Estimates for ideal, clean interfaces

TiSi2 (010) [Cmcm] covered by tetragonal Hf3Ge2 (110) was studied in ML-predicted r2SCAN+rVV10, where its work of separation W_sep equals 3.6 J m-2.

Within ML-predicted r2SCAN+rVV10, AuCu3-type TmIn3 (100) covered by cubic Sc3InN (110) is found to have a work of separation W_sep of 2.1 J m-2.

CsCl-type SmRh (100) covered by hexagonal TaSi2 (10-10) was studied in ML-predicted r2SCAN+rVV10, where its work of separation W_sep equals 4.5 J m-2.

Within ML-predicted r2SCAN+rVV10, hexagonal Ti5Si3 (10-11) covered by orthorhombic Ta5B6 (010) is found to have a work of separation W_sep of 4.8 J m-2.

P63/mmc Lu(0001) on Cmcm NbB(001) was studied in ML-predicted r2SCAN+rVV10, where its work of separation W_sep equals 3.7 J m-2.

Within ML-predicted r2SCAN+rVV10, trigonal SrMg2Bi2 (10-11) covered by CsCl-type TbZn (111) (remark: this method failed a lab check: work of separation) is found to have a work of separation W_sep of 1.4 J m-2.

Within ML-predicted r2SCAN+rVV10, cubic Rb2TeCl6 (111) covered by fcc Pt (111) (remark: this method failed a lab check: work of separation) is found to have a work of separation W_sep of 0.5 J m-2.

Within ML-predicted r2SCAN+rVV10, bcc Na (100) covered by hexagonal TaB2 (10-11) is found to have a work of separation W_sep of 1 J m-2.

Within ML-predicted r2SCAN+rVV10, I41md NbAs(001) on Pm-3m ZrRu(100) is found to have a work of separation W_sep of 4.7 J m-2.

Within ML-predicted r2SCAN+rVV10, cubic TbNiSb (100) covered by orthorhombic Ta5B6 (111) (remark: this method failed a lab check: work of separation) is found to have a work of separation W_sep of 3 J m-2.

Within ML-predicted r2SCAN+rVV10, Pm-3m LaPd3(110) on Pnma SrSnO3(001) (remark: this method failed a lab check: work of separation) is found to have a work of separation W_sep of 2.5 J m-2.

Ag(111) on La-ended La2SiO5(010) (X1 oxyorthosilicate structure) was studied in ML-predicted r2SCAN+rVV10 (remark: this method failed a lab check: a work of adhesion's change between two substrates), where its work of separation W_sep equals 0.9 J m-2.

Within ML-predicted r2SCAN+rVV10, bcc W (100) covered by fcc Ni (110) is found to have a work of separation W_sep of 4.8 J m-2.

Within ML-predicted r2SCAN+rVV10, rhombohedral Pt2Te3 (0001) covered by hexagonal HfB2 (10-11) is found to have a work of separation W_sep of 1.2 J m-2.

Within ML-predicted r2SCAN+rVV10, P63/mmc Cd(0001) on Fm-3m Ag(100) is found to have a work of separation W_sep of 1.6 J m-2.

Within ML-predicted r2SCAN+rVV10, trigonal Ti2O (10-10) covered by cubic MgAg (110) is found to have a work of separation W_sep of 2.7 J m-2.

Os (0001)/B-terminated W2B (001) (CuAl2 type) was studied in ML-predicted r2SCAN+rVV10 (remark: this method has passed no lab check, and failed one on pairs that react), where its work of separation W_sep equals 4.9 J m-2.

Within ML-predicted r2SCAN+rVV10, Rh(111) on Al2O3(01−12) (corundum structure) (remark: this method failed a lab check: a work of adhesion's change between two substrates) is found to have a work of separation W_sep of 1.6 J m-2.

Within ML-predicted r2SCAN+rVV10, cubic BaSnO3 (100) covered by hexagonal NbN (10-10) (remark: this method failed a lab check: work of separation) is found to have a work of separation W_sep of 2 J m-2.

P63mc CdSe(11-20) on P-3m1 SrMg2N2(10-11) was studied in ML-predicted r2SCAN+rVV10, where its work of separation W_sep equals 0.5 J m-2.

trigonal MgBr2 (0001) covered by fcc Ni (100) was studied in ML-predicted r2SCAN+rVV10 (remark: this method failed a lab check: work of separation), where its work of separation W_sep equals 0.4 J m-2.

Al (111)/Ni2Si (101) (Co2Si type) was studied in ML-predicted r2SCAN+rVV10 (remark: this method has passed no lab check, and failed one on pairs that react), where its work of separation W_sep equals 3.1 J m-2.

orthorhombic Sr3As4 (110) covered by fcc Rh (100) was studied in ML-predicted r2SCAN+rVV10 (remark: this method failed a lab check: work of separation), where its work of separation W_sep equals 2.7 J m-2.

Mn5Si3-type Y5Si3 (0001) covered by hexagonal Ti2AlC (0001) was studied in ML-predicted r2SCAN+rVV10, where its work of separation W_sep equals 3.1 J m-2.

stannite Cu2CdGeTe4 (001) covered by tetragonal Mn3Ga (001) was studied in ML-predicted r2SCAN+rVV10 (remark: this method failed a lab check: work of separation), where its work of separation W_sep equals 1.9 J m-2.

orthorhombic PtSi (100) covered by tetragonal Hf2Si (211) was studied in ML-predicted r2SCAN+rVV10, where its work of separation W_sep equals 3.6 J m-2.

Within ML-predicted r2SCAN+rVV10, cubic Si (110) covered by cubic SrPd2 (110) (remark: this method failed a lab check: work of separation) is found to have a work of separation W_sep of 3 J m-2.

D022 NbGa3 (101) covered by tetragonal YSi2 (103) was studied in ML-predicted r2SCAN+rVV10, where its work of separation W_sep equals 2.4 J m-2.

cubic Mo3Ga (111) covered by pyrochlore Bi2Ru2O7 (111) was studied in ML-predicted r2SCAN+rVV10, where its work of separation W_sep equals 3.4 J m-2.

Fm-3m DyH2(111) on Fm-3m NaI(100) was studied in ML-predicted r2SCAN+rVV10 (remark: this method failed a lab check: work of separation), where its work of separation W_sep equals 0.3 J m-2.

cubic ZnFe2O4 (111) covered by cubic BAs (111)A was studied in ML-predicted r2SCAN+rVV10, where its work of separation W_sep equals 1.6 J m-2.

cubic BaSe (100) covered by cubic CsPbF3 (110) was studied in ML-predicted r2SCAN+rVV10, where its work of separation W_sep equals 0.4 J m-2.